## ordered Ir2Pb5IBr0.5Cl0.5 in R3m, No. 160
ML-DFT (r2SCAN) results
incompressibility: 28.0 GPa

## a-Al51H49 (at.%, mass density 1.914 g cm⁻³)
ML-r²SCAN+rVV10 results
remark: a learned potential made the glass
energy of formation: -0.06 eV per atom

## a-HfO2–Al2O3–SiO2 (65.4 mol% HfO2, 23.5 mol% Al2O3, 11.1 mol% SiO2)
ML-DFT (r2SCAN) results
remark: a learned potential made the glass
static dielectric constant: 13.6

## Cd2SnGeP4 in I-4, Al on Ge's site
ML-r²SCAN with HSE06 band edges results
remark: further charges may be stable
(0/+) charge transition level above the VBM: 0.01 eV

## Co4Ru in I4/m, No. 87, (101) facet
ML-DFT (r2SCAN) results
electron work function: 4.43 eV

## SnGa2ZnN4 in I-4, No. 82
ML-DFT (r2SCAN) results
clamped-ion permittivity ε∞ computed with the r2SCAN functional: 6.53

## interface of Si0.59375Ge0.28125Sn0.125 with Si0.71875Ge0.28125, coherently strained to (110)-oriented GaAs
ML-HSE06 + spin-orbit coupling results
remark: this method failed a lab check
barrier height for holes going from Si0.59375Ge0.28125Sn0.125 to Si0.71875Ge0.28125: 0.17 eV

## a-As15Se85 (at.%)
ML-r²SCAN+D3 results
remark: a learned potential made the glass
ΔEf: 0.06 eV per atom

## AgMgAsO4 in I-4, Si on As's site
ML-hybrid DFT (HSE06) results
remark: further charges may be stable
(-/0) charge transition level above the VBM: 1.14 eV

## RhSr6N3 in P21/m, No. 11
ML-DFT (r2SCAN) results
estimated E_gap: 0.00 eV

## PdFeB2 in I-4m2, No. 119
ML-r²SCAN, quasi-harmonic to first order results
r2SCAN-calculated average linear thermal expansivity at T = 300 K: 8.5 10⁻⁶/K

## NiZr9Ge3Te9 in P3m1, No. 156
ML-DFT (r2SCAN) results
bulk resistivity at room temperature: 73 μΩ·cm